Compound	Functional	Remark	Static dielectric constant
Ge$_{17}$Te$_6$Se$_{53}$S$_{24}$ glass (at.%)	ML-DFT (r2SCAN)	a learned potential made the glass	8
Si$_{0.58}$Al$_{0.42}$O$_{0.43}$N$_{0.91}$ glass	ML-DFT (r2SCAN)	a learned potential made the glass	9